* cubic CuI(111)B covered by α-Pt₂Si(112), fit 3: ML-r2SCAN+rVV10 with HSE06 band edges (remark: this method failed a lab check) n-type Schottky barrier 2.0 eV
* P4/mmm Sr2Nb5O9(001) on P21/c ZrO2(110): ML-r2SCAN+rVV10 with HSE06 band edges (remark: this method failed a lab check) n-type Schottky barrier 1.2 eV
* rhombohedral AlF₃(0001) covered by MAX-phase Zr₂InN(0001): ML-r2SCAN+rVV10 with HSE06 band edges (remark: this method failed a lab check) n-type Schottky barrier 2.8 eV
* Fm-3m Ag(100) on P4/nmm BaHCl(001): ML-r2SCAN+rVV10 with HSE06 band edges (remark: this method failed a lab check) n-type Schottky barrier 1.7 eV
* rhombohedral InGaZnO₄(112̄0) covered by fcc Cu(100): ML-r2SCAN+rVV10 with HSE06 band edges (remark: this method failed a lab check) n-type Schottky barrier 0.3 eV
* Fm-3m Pd(100) on Pmc21 InGaN2(100) [wurtzite (11-20)]: ML-r2SCAN+rVV10 with HSE06 band edges (remark: this method failed a lab check) n-type Schottky barrier 0.4 eV
* tetragonal BaO₂(001) covered by hexagonal Pd₂Si(101̄0): ML-r2SCAN+rVV10 with HSE06 band edges (remark: this method failed a lab check) n-type Schottky barrier 2.5 eV
* P63/mmc Hf3Al3C5(0001) on Fm-3m SnTe(100): ML-r2SCAN+rVV10 with HSE06 band edges (remark: this method failed a lab check) n-type Schottky barrier 0.2 eV
* InAuSb(100) [F4̄3m] covered by fcc Ag(111): ML-r2SCAN+rVV10 with HSE06 band edges (remark: this method failed a lab check) n-type Schottky barrier 0.4 eV
* Pm-3m LaPb3(110) on Fm-3m CaO(100): ML-r2SCAN+rVV10 with HSE06 band edges (remark: this method failed a lab check) n-type Schottky barrier 1.6 eV
* cubic SrTiO₃(100) covered by orthorhombic BaPd(010): ML-r2SCAN+rVV10 with HSE06 band edges (remark: this method failed a lab check) n-type Schottky barrier 0.1 eV
* tetragonal SnO₂(110) covered by cubic RuAl(110): ML-r2SCAN+rVV10 with HSE06 band edges (remark: this method failed a lab check) n-type Schottky barrier -0.2 eV
* cubic BAs(110) covered by cubic TiC(100): ML-r2SCAN+rVV10 with HSE06 band edges (remark: this method failed a lab check) n-type Schottky barrier 1.2 eV
* orthorhombic Si₂CN₄(100) covered by cubic ScPd₃(110): ML-r2SCAN+rVV10 with HSE06 band edges (remark: this method failed a lab check) n-type Schottky barrier 3.2 eV
* SiO₂(001) [I4̄2d] covered by orthorhombic Mo₂C(010): ML-r2SCAN+rVV10 with HSE06 band edges (remark: this method failed a lab check) n-type Schottky barrier 3.1 eV
* cubic MgAl₂O₄(111) covered by fcc Au(110): ML-r2SCAN+rVV10 with HSE06 band edges (remark: this method failed a lab check) n-type Schottky barrier 4.4 eV
* rhombohedral Sb₂TeSe₂(0001) covered by cubic ScSe(100): ML-r2SCAN+rVV10 with HSE06 band edges (remark: this method failed a lab check) n-type Schottky barrier -0.4 eV
* cubic Rb₂O(111) covered by α-V₂C(010): ML-r2SCAN+rVV10 with HSE06 band edges (remark: this method failed a lab check) n-type Schottky barrier 1.9 eV
* rhombohedral ScAlCO(011̄2) covered by orthorhombic Nb₂B₃(010): ML-r2SCAN+rVV10 with HSE06 band edges (remark: this method failed a lab check) n-type Schottky barrier 0.5 eV
* cubic BaSnO₃(100) covered by orthorhombic CoB(210): ML-r2SCAN+rVV10 with HSE06 band edges (remark: this method failed a lab check) n-type Schottky barrier -0.2 eV
* rhombohedral Bi₂Te₃(0001) covered by hexagonal Zn(0001): ML-r2SCAN+rVV10 with HSE06 band edges (remark: this method failed a lab check) n-type Schottky barrier -0.8 eV
* tetragonal AuI(001) covered by hexagonal TiB₂(0001): ML-r2SCAN+rVV10 with HSE06 band edges (remark: this method failed a lab check) n-type Schottky barrier 1.7 eV
* GaSe(0001) [P6₃/mmc] covered by hexagonal NbN(101̄1), fit 2: ML-r2SCAN+rVV10 with HSE06 band edges (remark: this method failed a lab check) n-type Schottky barrier 0.8 eV
* cubic C(100) covered by B2 TiTc(100): ML-r2SCAN+rVV10 with HSE06 band edges (remark: this method failed a lab check) n-type Schottky barrier 4.2 eV
* trigonal BaMg₂Sb₂(101̄1) covered by cubic TaC(100): ML-r2SCAN+rVV10 with HSE06 band edges (remark: this method failed a lab check) n-type Schottky barrier 0.5 eV
* trigonal GeO₂(101̄0) covered by C15 MgCu₂(110): ML-r2SCAN+rVV10 with HSE06 band edges (remark: this method failed a lab check) n-type Schottky barrier 1.0 eV
* P63/mmc Ru(0001) on P42/m La2Pd2O5(110): ML-r2SCAN+rVV10 with HSE06 band edges (remark: this method failed a lab check) n-type Schottky barrier 0.9 eV
* cubic Mg₂Sn(110) covered by α-Pt₂Si(100): ML-r2SCAN+rVV10 with HSE06 band edges (remark: this method failed a lab check) n-type Schottky barrier 0.0 eV
* orthorhombic AlGaN₂(010) [wurtzite (10-10)] covered by tetragonal CuAu(101): ML-r2SCAN+rVV10 with HSE06 band edges (remark: this method failed a lab check) n-type Schottky barrier 2.3 eV
* cubic NaCl(110) covered by rhombohedral Ni₃C(101̄4): ML-r2SCAN+rVV10 with HSE06 band edges (remark: this method failed a lab check) n-type Schottky barrier 2.1 eV
* γ-AgI(110) covered by fcc Al(110), fit 3: ML-r2SCAN+rVV10 with HSE06 band edges (remark: this method failed a lab check) n-type Schottky barrier 1.0 eV
* tetragonal LaCuOSe(100) covered by cubic FeNi₃(100): ML-r2SCAN+rVV10 with HSE06 band edges (remark: this method failed a lab check) n-type Schottky barrier 1.4 eV